Estimated by a model fitted to DFT

| formula | functional | remark | work of separation [J/m²] |
|---|---|---|---|
| B2 TiRe (100)/rhombohedral SrCN2 (01-12) junction | ML-predicted r²SCAN+rVV10 | this method failed a lab check: work of separation | 1.36 |
| R-3c Zr3O(11-23) on P-4m2 InGaAs2(100) [zincblende (110)] | ML-predicted r²SCAN+rVV10 | this method failed a lab check: work of separation | 2.42 |
| hexagonal YB2 (10-11)/tetragonal NbP (101) junction | ML-predicted r²SCAN+rVV10 | - | 2.72 |
| cubic La (100)/trigonal GeO2 (01-11) junction | ML-predicted r²SCAN+rVV10 | this method failed a lab check: work of separation | 3.88 |
| bcc Li (110)/tetragonal ZnSnP2 (110) junction | ML-predicted r²SCAN+rVV10 | this method failed a lab check: work of separation | 1.84 |
| I-42m V3S(100) on P213 OsSi(100) | ML-predicted r²SCAN+rVV10 | this method failed a lab check: work of separation | 4.36 |
| fcc Ag (100)/tetragonal ZrO2 (100) junction | ML-predicted r²SCAN+rVV10 | this method failed a lab check: work of separation | 0.85 |
| cubic LaSn3 (110)/CsCl-type HoHg (100) junction | ML-predicted r²SCAN+rVV10 | - | 2.33 |